{"compound": "orthorhombic lanthanum vanadium trioxide (LaVO3)", "space_group": "Pnma", "method": "ML-r2SCAN shifted to the HSE06 gap", "estimated absorption onset energy minus bandgap [eV]": 0.136}
{"compound": "orthorhombic Cs5 F8 Ni1", "space_group": "Cmmm", "method": "ML-r2SCAN+U shifted to the HSE06 gap", "estimated absorption onset energy minus bandgap [eV]": 0.973}
{"compound": "rhombohedral Cl12 Cu6 H28 N4 O12 Sn1", "space_group": "R-3", "method": "ML-r2SCAN shifted to the HSE06 gap with spin–orbit coupling", "estimated absorption onset energy minus bandgap [eV]": 0.057}
{"compound": "monoclinic Cu1 F6 K2 Ni1", "space_group": "P2_1/c", "method": "ML-r2SCAN+U shifted to the HSE06 gap", "estimated absorption onset energy minus bandgap [eV]": 0.119}
{"compound": "Tl2TcF11", "space_group": "C2/m", "method": "ML-r2SCAN shifted to the HSE06 gap", "estimated absorption onset energy minus bandgap [eV]": 0.123}
{"compound": "triclinic C14H26N4O8S", "space_group": "P1", "method": "ML-r2SCAN+rVV10 shifted to the HSE06 gap", "estimated absorption onset energy minus bandgap [eV]": 0.066}
{"compound": "Tl2UCl6", "space_group": "C2/m", "method": "ML-r2SCAN+U shifted to the HSE06 gap", "estimated absorption onset energy minus bandgap [eV]": 0.818}
{"compound": "orthorhombic I5 K2 La1", "space_group": "Pnma", "method": "ML-r2SCAN+rVV10 shifted to the HSE06 gap", "estimated absorption onset energy minus bandgap [eV]": 0.138}